ML-r2SCAN meta-GGA predicts that TiVCu (space group P4₂/mcm, No. 132) has an intraband plasma frequency of 3.33 eV.